Formula & Theory & Remark & Density [g/cm³] \\
\hline
non-crystalline Ga$_{0.77}$Sb$_{0.23}$ & ML-r2SCAN+rVV10 & a learned potential made the glass & 5.77 \\
Hf$_{0.68}$Ti$_{0.24}$Ta$_{0.08}$O$_{x}$ glass & ML-r2SCAN+rVV10 & a learned potential made the glass & 8.17 \\
Se$_{0.49}$Ca$_{0.38}$Te$_{0.13}$ glass & ML-r2SCAN+rVV10 & a learned potential made the glass & 4.17 \\
amorphous W66Ca34 & ML-DFT-r2SCAN & a learned potential made the glass & 9.31 \\
Te$_{0.47}$Ge$_{0.29}$Sb$_{0.24}$ glass & ML-r2SCAN+rVV10 & a learned potential made the glass & 5.71 \\
Al$_{0.61}$Ta$_{0.29}$Ti$_{0.1}$O$_{x}$ glass & ML-r2SCAN+rVV10 & a learned potential made the glass & 5.11 \\
Se$_{0.65}$P$_{0.24}$Te$_{0.11}$ glass & ML-r2SCAN+rVV10 & a learned potential made the glass & 4.08 \\
Ca$_{0.56}$Sn$_{0.31}$Y$_{0.13}$O$_{x}$ glass & ML-r2SCAN+rVV10 & a learned potential made the glass & 4.46 \\
non-crystalline La$_{0.67}$B$_{0.33}$ & ML-DFT-r2SCAN & a learned potential made the glass & 5.91 \\
silicon magnesium oxynitride glass (Si$_{0.59}$Mg$_{0.41}$O$_{0.897}$N$_{0.462}$) & ML-r2SCAN+rVV10 & a learned potential made the glass & 2.84 \\
amorphous In32Se61Te7 & ML-r2SCAN+rVV10 & a learned potential made the glass & 5.43 \\
S$_{0.43}$As$_{0.3}$Se$_{0.27}$ glass & ML-r2SCAN+rVV10 & a learned potential made the glass & 3.44 \\